Surrogate-model predictions

According to estimated r²SCAN, interstitial W diffusion in zinc selenide (ZnSe) (q=0) has a migration barrier of 0.95 eV.
At the estimated HSE level, interstitial Zr diffusion in gallium antimonide (GaSb) (q=0) shows a migration barrier of 1.41 eV.